Estimated by a model fitted to DFT

4H-SiC in P63mc, complex of one Mo atom in place of a host Si atom and Be substituting for Si at nearest-neighbour separation by ML-HSE06 => pair binding energy at total charge +1 1.17 eV